Estimated by a model fitted to DFT

ML-predicted r2SCAN+rVV10 gives P63mc ZnO(11-20) on P-3m1 MgBe2N2(0001) a work of separation of 1.79 J/m².